A machine-learned model estimated all of the following values to approximate the stated functional; they are not calculations or measurements. Some random noise has been added.

For a system consisting of an interface holding 0.20 ML of H between Fe(110) and BaO-ended BaTiO3(001) (cubic perovskite structure) (remark: this method failed a lab check: a work of adhesion's change between two substrates), the ML-predicted r2SCAN+rVV10 work of separation (relaxed separated slabs minus the joined interface, per unit area, with the impurity on its preferred side) is 0.6 J/m².
In ML-predicted r2SCAN+rVV10, the impurity-modified work of separation associated with CuPd(110) on Sr-ended cubic perovskite-type SrVO3(001) with 1/3 ML of S trapped beneath the film (remark: this method has passed no lab check, and failed one on pairs that react) is 1.3 J/m2.
Going by ML-predicted r2SCAN+rVV10, the separation energy per unit area (after relaxation, impurity kept on the side that minimizes the energy) for TiN(001) in contact with monazite-type LaPO4(010) across an interface containing a sheet density of 1.4e15 B atoms per cm² (remark: this method failed a lab check: a work of adhesion's change between two substrates) should be 0.7 J/m².
Result for In(101)/4H-type SiC(11-20) with 6.5 atoms/nm² of Cl between film and substrate (remark: not checked against measurements), ML-predicted r2SCAN level, interfacial work of separation (both surfaces relaxed, impurity retained by the one that binds it more strongly): about 1.3 J/m².
The work of adhesion (energy per area to part the interface into relaxed surfaces, leaving the impurity where the energy is lower) obtained with ML-predicted r2SCAN+rVV10 for an overlayer of Au(001) on TaN-ended Ta2N(10-11) (ε-Fe2N structure) with 14.1 F atoms per square nanometre at the buried interface (remark: this method has passed no lab check, and failed one on pairs that react) is 0.31 J/m2.
The ML-predicted r2SCAN functional places the relaxed work of separation (impurity left on the energetically preferred surface) for the Cu(111)/tugarinovite-type MoO2(010) interface after the addition of a sheet density of 2.5e14 P atoms per cm² (remark: not checked against measurements) at about 0.6 J/m².
For W(110) on Si-ended 312 MAX-type Ti3SiC2(0001) with 4.9e14 atoms/cm² of O where the two meet (remark: not checked against measurements), we find the ML-predicted r2SCAN interfacial work of separation (both surfaces relaxed, impurity retained by the one that binds it more strongly) to be 2.8 J/m².
